# Surrogate-model predictions for real and hypothetical materials (not simulated directly)

When monoclinic Zn5Se4F2 (space group Cm) is calculated with ML-r²SCAN, the r2SCAN electronic dielectric constant is 5.2.